Estimates for ideal, clean interfaces

formula & functional & remark & separation work [J m⁻²] \\
\hline
film of P6$_{3}$/mmc Ti$_{3}$SiC$_{2}$(0001) on 4H SiC(0001)A & ML-r²SCAN+rVV10 & this method failed a lab check: work of separation & 5.38 \\
I41/a BaWO4(101) on F-43m BeSe(110) & ML-r²SCAN+rVV10 & - & 0.57 \\
film of Fm-3m PtSn$_{2}$(110) on Pm-3n V$_{3}$Ge(100) & ML-r²SCAN+rVV10 & - & 2.45 \\
film of C2/m CuAl(11-2) on P6/mmm NbB$_{2}$(10-11) & ML-r²SCAN+rVV10 & - & 2.72 \\
film of Cmcm HfSi$_{2}$(010) on Fm-3m LuN(100) & ML-r²SCAN+rVV10 & this method failed a lab check: work of separation & 1.67 \\
film of P-3m1 ZrTe$_{2}$(0001) on Fm-3m BaTe(100) & ML-r²SCAN+rVV10 & this method failed a lab check: work of separation & 0.37 \\
film of P6$_{3}$/mmc PdTe(10-10) on R-3m Sb$_{2}$Te$_{3}$(0001) & ML-r²SCAN+rVV10 & this method failed a lab check: work of separation & 0.31 \\
film of P6$_{3}$mc CdBr$_{2}$(0001) [4H polytype] on Pnma SrGd$_{2}$O$_{4}$(001) & ML-r²SCAN+rVV10 & - & 0.27 \\
film of Fm-3m Cu(111) on Pm-3m SrTl(111) & ML-r²SCAN+rVV10 & - & 1.92 \\
film of I4/mmm WSi$_{2}$(101) on R-3c Al$_{2}$O$_{3}$(0001) & ML-r²SCAN+rVV10 & this method failed a lab check: work of separation & 1.46 \\
film of Pm-3m RuAl(110) on Fm-3m NaCl(100) & ML-r²SCAN+rVV10 & this method failed a lab check: work of separation & 0.43 \\
film of Fm-3m Ca(110) on P4$_{1}$32 Nb$_{3}$Al$_{2}$C(110) & ML-r²SCAN+rVV10 & - & 2.21 \\
film of Pm-3n Nb$_{3}$Sn(111) on P6$_{3}$/mmc C(0001) & ML-r²SCAN+rVV10 & - & 0.88 \\
film of Cmcm ZrSi(010) on Pm-3m HoTl(111) & ML-r²SCAN+rVV10 & - & 2.15 \\
film of Fm-3m TbAs(100) on C2/m TaSb$_{2}$(20-1) & ML-r²SCAN+rVV10 & - & 0.84 \\
film of P6$_{3}$/mmc Lu(0001) on P6/mmm YCo$_{5}$(0001) & ML-r²SCAN+rVV10 & - & 4.28 \\